Machine-learning estimates, not calculations

[estimated HSE06] wurtzite AlN, W on Al's site next to Y on Al's site (remark: shallow levels aren't counted): +1/0 level relative to the VBM = 3.86 eV
[surrogate HSE06] periclase (MgO), single Mg interstitial directly beside one Y atom in place of a host Mg atom (remark: shallow levels aren't counted): (0/-1) level measured from the valence band maximum = 6.4 eV
[ML-predicted HSE06] α-quartz SiO2, N on O's site next to Y on Si's site (remark: shallow levels aren't counted): transition level for -1/-2 relative to the VBM = 5.33 eV
[ML-HSE06] diamond cubic silicon (Fd-3m), interstitial vanadium complexed with interstitial vanadium (remark: shallow levels aren't counted): donor level (+/0) above Ev = 0.73 eV
[ML-estimated HSE06] α-Al2O3, Si_Al-Te_O pair (remark: shallow levels aren't counted): transition level for +3/+2 relative to the VBM = 1.29 eV
[ML-predicted HSE06] diamond, Be on C's site next to interstitial Mn (remark: shallow levels aren't counted): energy of the 0/-1 transition above the valence band top = 3.23 eV
[surrogate HSE06] monoclinic HfO2 (P21/c), Ba substituting for Hf paired with an extra N atom between lattice sites at nearest-neighbour distance (remark: shallow levels aren't counted): E(0/-1) − E_VBM = 2.4 eV
[ML-estimated HSE06] 4H-SiC (P63mc), Mn interstitial beside S at a C site (remark: shallow levels aren't counted): (+1/0) level measured from the valence band maximum = 2.79 eV
[estimated HSE06] β-Si3N4, Al at a Si site next to Zr in place of one Si atom (remark: shallow levels aren't counted): thermodynamic 0/-1 level above the valence band = 0.69 eV
[surrogate HSE06] Hf0.5Zr0.5O2 in hafnia's polar orthorhombic form, with Hf and Zr in alternate (001) planes, N on O's site next to Y on Zr's site (remark: shallow levels aren't counted): transition level for +2/+1 relative to the VBM = 1.85 eV
[ML-HSE06] wurtzite GaN, one Fe atom in an interstitial position directly beside Sn on the Ga sublattice (remark: shallow levels aren't counted): ε(+2/+1) referenced to the valence band edge = 2.04 eV
[ML-estimated HSE06] rhombohedral LaAlO3 (R-3c), Li on La's site next to Si on La's site (remark: shallow levels aren't counted): thermodynamic charge transition level (+2/+1) from the valence band = 0.24 eV
[surrogate HSE06] bixbyite In2O3, Ca_In-Hf_In pair (remark: shallow levels aren't counted): location of ε(+1/0) above the valence band edge = 0.32 eV
[ML-estimated HSE06] tetragonal rutile SnO2, Li occupying one Sn site next to one Ni atom in an interstitial position (remark: shallow levels aren't counted): E(+1/-1) − E_VBM = 1.29 eV
[surrogate HSE06] tetragonal SrTiO3, interstitial Be next to interstitial C (remark: shallow levels aren't counted): (+1/0) level measured from the valence band maximum = 3.02 eV
[estimated HSE06] C-type Sc2O3, Te-on-O substitution and one Nb atom in place of a host Sc atom side by side (remark: shallow levels aren't counted): +1/0 level relative to the VBM = 4.12 eV